formula  symmetry  theory  remark  highest zone-center phonon frequency [cm-1]
ordered Rb0.5K0.5O3  C2/m, #12  ML-DFT-r2SCAN  without LO-TO splitting  1199
In4Ti3O12  I4cm  ML-DFT-r2SCAN  without LO-TO splitting  798
La2SeF4  R-3m, #166  ML-r²SCAN+U  without LO-TO splitting  363
NiNbVO6  C2/m, #12  ML-DFT-r2SCAN  without LO-TO splitting  893
MnGe3O8  Immm, #71  ML-r²SCAN+U  without LO-TO splitting  841
BaBi2Al2O7  R32  ML-DFT-r2SCAN  without LO-TO splitting  922
KZr2SbSe6  P-31m  ML-r²SCAN+rVV10  without LO-TO splitting  239
La2NiSiO6  R-3, #148  ML-r²SCAN+U  without LO-TO splitting  770
Mg10V2Hg3C3O21  R-3c  ML-DFT-r2SCAN  without LO-TO splitting  1519
BaCuSF  P4/nmm, #129  ML-DFT-r2SCAN  without LO-TO splitting  304
Al2Se5  P-6c2, #188  ML-DFT-r2SCAN  without LO-TO splitting  430
SrCeO3  Imma  ML-DFT-r2SCAN  without LO-TO splitting  639
HgMnAl4Se8  P-4, #81  ML-r²SCAN+rVV10  without LO-TO splitting  395
HfSc6TaC4  P-4m2, #115  ML-DFT-r2SCAN  without LO-TO splitting  607
RbTl2Br3  Immm, #71  ML-r²SCAN+rVV10  without LO-TO splitting  120
Cs2K2Li2ThS9  P-1  ML-r²SCAN+rVV10  without LO-TO splitting  564